| crystal | symmetry | system | functional | remark | result |
|---|---|---|---|---|---|
| tetragonal Cr2InGaS4 | I-4 | Mg substitutional on Ga (MgGa), in the growth environment that most promotes this defect | ML-r²SCAN with HSE06 band edges | further charges may be stable | formation energy with Fermi level in mid gap 0.28 eV |
| monoclinic Cu2MnSiTe3Se | Cm | Te-on-Se antisite (TeSe), in the growth environment that most promotes this defect | ML-r²SCAN with HSE06 band edges | further charges may be stable | formation energy with Fermi level in mid gap -0.09 eV |
| trigonal Ba3MgNb2O9 | P-3m1 | Ni substitutional on Mg (NiMg), in the growth environment that most promotes this defect | ML-r²SCAN with HSE06 band edges | further charges may be stable | formation energy with Fermi level in mid gap -0.15 eV |
| BaAu2SnS4 | C2221 | Cr on Sn's site, in the growth that favours it most | ML-r²SCAN+rVV10 with HSE06 band edges | further charges may be stable | formation energy with Fermi level in mid gap 1.25 eV |
| TlCuZn10S12 | Cm | interstitial Zn, in the growth that favours it most | ML-r²SCAN with HSE06 band edges | further charges may be stable | formation energy with Fermi level in mid gap 2.39 eV |
| orthorhombic TiSnO4 | Cmmm | Se interstitial (Se_i) | an ML model of the study of a defect (r²SCAN, against HSE06's band edges, with one trapped carrier's self-interaction removed) | further charges may be stable | defect's formation energy in mid-gap, under the growth that favours it 2.93 eV |
| triclinic La3Mo4O16F | P-1 | H interstitial (H_i), in the growth environment that most promotes this defect | ML-r²SCAN with HSE06 band edges | further charges may be stable | formation energy with Fermi level in mid gap 0.06 eV |
| tetragonal CsMgNbO4 | I-4 | Zn substitutional on Mg (ZnMg) | an ML model of the study of a defect (r²SCAN, against HSE06's band edges, with one trapped carrier's self-interaction removed) | further charges may be stable | defect's formation energy in mid-gap, under the growth that favours it 0.06 eV |
| orthorhombic Ra4In6O13 | Iba2 | H interstitial (H_i) | an ML model of the study of a defect (r²SCAN, against HSE06's band edges, with one trapped carrier's self-interaction removed) | further charges may be stable | defect's formation energy in mid-gap, under the growth that favours it -0.17 eV |
| La7AlAs8 | F-43m | As on La's site | an ML model of the study of a defect (r²SCAN+rVV10, against HSE06's band edges) | further charges may be stable | defect's formation energy in mid-gap, under the growth that favours it 2.12 eV |
| Al4SiO8 | C2/m | interstitial H | an ML model of the study of a defect (r²SCAN, against HSE06's band edges) | further charges may be stable | defect's formation energy in mid-gap, under the growth that favours it 1.47 eV |
| AlSb | F-43m | interstitial H | an ML model of the study of a defect (r²SCAN+rVV10, against HSE06's band edges) | further charges may be stable | defect's formation energy in mid-gap, under the growth that favours it 1.64 eV |
| MgCd7Te16 | P-4 | interstitial Mg, in the growth that favours it most | ML-r²SCAN with HSE06 band edges | further charges may be stable | formation energy with Fermi level in mid gap 1.40 eV |
| orthorhombic TiCu14Mo7O37 | Pbam | native O interstitial (O_i), in the growth environment that most promotes this defect | ML-r²SCAN with HSE06 band edges | further charges may be stable | formation energy with Fermi level in mid gap 1.97 eV |
| rhombohedral Ga4ScSb5 | R3m | Sb-on-Ga antisite (SbGa), in the growth environment that most promotes this defect | ML-r²SCAN+rVV10 with HSE06 band edges | further charges may be stable | formation energy with Fermi level in mid gap 1.34 eV |
| cubic In4SiS4 | Pa-3 | H interstitial (H_i) | an ML model of the study of a defect (r²SCAN, against HSE06's band edges) | further charges may be stable | defect's formation energy in mid-gap, under the growth that favours it 0.83 eV |
| orthorhombic CdGaAsS | Pmm2 | Cd-site vacancy (VCd), in the growth environment that most promotes this defect | ML-r²SCAN with HSE06 band edges | further charges may be stable | formation energy with Fermi level in mid gap 1.41 eV |
| monoclinic LuTaO4 | P2/c | W substitutional on Ta (WTa), in the growth environment that most promotes this defect | ML-r²SCAN with HSE06 band edges | further charges may be stable | formation energy with Fermi level in mid gap -0.39 eV |
| tetragonal Na2SrP4O12 | P4/nbm | Nd substitutional on Sr (NdSr), in the growth environment that most promotes this defect | ML-r²SCAN with HSE06 band edges | further charges may be stable | formation energy with Fermi level in mid gap 0.23 eV |
| Ge2Si | P-42m | interstitial Ge, in the growth that favours it most | ML-r²SCAN with HSE06 band edges | further charges may be stable | formation energy with Fermi level in mid gap 3.30 eV |
| tetragonal Ta4Co5As5 | I-4 | O substitutional on As (OAs), in the growth environment that most promotes this defect | ML-r²SCAN with HSE06 band edges | further charges may be stable | formation energy with Fermi level in mid gap 5.18 eV |
| tetragonal Mg5SeS4 | I4/mmm | Al substitutional on S (AlS), in the growth environment that most promotes this defect | ML-r²SCAN with HSE06 band edges | further charges may be stable | formation energy with Fermi level in mid gap 2.48 eV |
| orthorhombic Ca5Sn2As6 | Pbam | Sn-on-Ca antisite (SnCa), in the growth environment that most promotes this defect | ML-r²SCAN+rVV10 with HSE06 band edges | further charges may be stable | formation energy with Fermi level in mid gap 0.75 eV |
| orthorhombic MgSnAsP | I212121 | Sb substitutional on Sn (SbSn) | an ML model of the study of a defect (r²SCAN+rVV10, against HSE06's band edges) | further charges may be stable | defect's formation energy in mid-gap, under the growth that favours it 1.01 eV |
| KAcTe2 | R-3m | Sn on Te's site | an ML model of the study of a defect (r²SCAN+rVV10, against HSE06's band edges) | further charges may be stable | defect's formation energy in mid-gap, under the growth that favours it 2.14 eV |
| monoclinic MgCdTe2 | Cm | Co substitutional on Mg (CoMg), in the growth environment that most promotes this defect | ML-r²SCAN+rVV10 with HSE06 band edges | further charges may be stable | formation energy with Fermi level in mid gap 0.53 eV |
| HgZn7Se8 | F-43m | Se vacancy, in the growth that favours it most | ML-r²SCAN with HSE06 band edges | further charges may be stable | formation energy with Fermi level in mid gap 1.70 eV |
| cubic HgMg3Se4 | P-43m | Ni interstitial (Ni_i) | an ML model of the study of a defect (r²SCAN+rVV10, against HSE06's band edges) | further charges may be stable | defect's formation energy in mid-gap, under the growth that favours it 1.52 eV |
| tetragonal AgIn3P2Se2 | P-4m2 | Mg substitutional on In (MgIn), in the growth environment that most promotes this defect | ML-r²SCAN+rVV10 with HSE06 band edges | further charges may be stable | formation energy with Fermi level in mid gap 1.16 eV |
| Cu2ZnSnS4 | Pc | S vacancy, in the growth that favours it most | ML-r²SCAN+rVV10 with HSE06 band edges | further charges may be stable | formation energy with Fermi level in mid gap 1.15 eV |
| triclinic Ti3Sn9Ge13PbO40 | P-1 | Ti-site vacancy (VTi), in the growth environment that most promotes this defect | ML-r²SCAN with HSE06 band edges | further charges may be stable | formation energy with Fermi level in mid gap 2.60 eV |
| orthorhombic InGaN2 | Pna21 | C substitutional on N (CN) | an ML model of the study of a defect (r²SCAN, against HSE06's band edges) | further charges may be stable | defect's formation energy in mid-gap, under the growth that favours it 3.28 eV |